Compound; Space group; System; Theory; Remark; Result
GeSb4Te7(10-13); P-3m1, trigonal; -; ML-r2SCAN+rVV10; -; surface energy per unit area 0.4 J/m^2
LiPO2F2; P31c; -; ML-DFT-r2SCAN; without LO-TO splitting; maximum zone-center phonon frequency (no LO-TO splitting) 1200 cm⁻¹
Hg2GeSe4; I-4, tetragonal; at a temperature of 300 K; ML-DFT-r2SCAN; -; lattice thermal conductivity without isotope scattering 1.1 W/m·K
Ga6In3Sb2AsS9; C2/c, monoclinic; -; ML-DFT-r2SCAN; -; optical permittivity ε_opt 7.6
La4BiSb3 (lanthanum bismuth antimonide); I4/mmm, tetragonal; neutral V_Sb defect, μ_Sb at the Sb-rich limit; ML-DFT-r2SCAN; -; defect formation energy 3.4 eV
Mn2ScGeN; Cmcm, orthorhombic; neutral V_Sc defect, μ_Sc at the Sc-rich limit; ML-DFT-r2SCAN; -; defect formation energy 4.1 eV
Cu2PtF8 (copper platinum fluoride); C2/m, monoclinic; -; ML-DFT-HSE06; -; optical permittivity ε_opt 2.8
Bi4MoRu; P4/mmm; (111) surface; ML-DFT-r2SCAN; -; surface energy per unit area 0.4 J/m^2
LaNb7Zn3In2 intermetallic; P3m1, trigonal; -; ML-r2SCAN+rVV10; -; bulk modulus K 122 GPa
Pt(110) (Fm-3m)/CaMg2Bi2(0001) (P-3m1) interface; -; -; ML-r2SCAN+rVV10 with HSE06 band edges; this method failed a lab check; Φ_Bn 0.7 eV
Ca2ScRhO5 (calcium scandium rhodium oxide); Cmc21, orthorhombic; -; ML-DFT-r2SCAN; -; static dielectric constant 18
VMn3Ir12 intermetallic; P4/mmm, tetragonal; (001)-oriented surface; ML-DFT-r2SCAN; -; ΔE_ads(CH3) at the r²SCAN level 0.2 eV
interface between CuPd(110) and Ta3N5(011); -; -; ML-r2SCAN+rVV10; this method failed a lab check; work of separation (WoS) 1.7 J/m^2
Mg2RaBa2SbN9; P4/mmm, tetragonal; -; ML-r2SCAN+rVV10; -; estimated energy band gap 0.0 eV
GaCuSi2N4; P31c, trigonal; -; ML-DFT-r2SCAN; -; bulk modulus K 226 GPa
Ga2Se2O; Pmmn, orthorhombic; -; ML-r2SCAN+rVV10; -; formation energy from the elements -1.0 eV/atom